Machine-learning estimates for possibly hypothetical materials (not calculations)

Ta<sub>3</sub>Fe<sub>2</sub>Si<sub>2</sub>Sn<sub>2</sub>Mo<sub>5</sub> (Cmm2) | ML-r²SCAN+rVV10 | bulk modulus: 218 GPa
Ti<sub>5</sub>Ge<sub>2</sub>N<sub>8</sub> (R-3m) | ML-r²SCAN | bulk modulus: 121 GPa